Estimated by a model fitted to DFT

surrogate r2SCAN+rVV10 predicts that Fm-3m Rh(110) on R-3m Sr2NI(10-14) (remark: this method failed a lab check: work of separation) has a work of interfacial separation of 1.7 J m⁻².
surrogate r2SCAN+rVV10 gives tetragonal barium titanate (110) on copper germanium selenide (010) a work of interfacial separation of 1.1 J m⁻².
surrogate r2SCAN+rVV10 gives trinickel diselenide (11-20) on InGaP2(001) [zincblende (100)] (remark: this method failed a lab check: work of separation) a work of interfacial separation of 2.4 J m⁻².
surrogate r2SCAN+rVV10 gives dihafnium silicide (101) on osmium diantimonide (010) (remark: this method failed a lab check: work of separation) a work of interfacial separation of 2.5 J m⁻².
surrogate r2SCAN+rVV10 gives R-3m B13C2(01-12) on Fm-3m Li2S(110) (remark: this method failed a lab check: work of separation) a work of interfacial separation of 1.2 J m⁻².
surrogate r2SCAN+rVV10 predicts that molybdenum phosphide (10-11) on RbNdSe2(0001) (remark: this method failed a lab check: work of separation) has a work of interfacial separation of 0.4 J m⁻².
surrogate r2SCAN+rVV10 gives NaHoS2(0001) on thorium dioxide (110) a work of interfacial separation of 0.8 J m⁻².
surrogate r2SCAN+rVV10 predicts that Fd-3m LaRh2(100) on P63/mmc La(0001) has a work of interfacial separation of 3.1 J m⁻².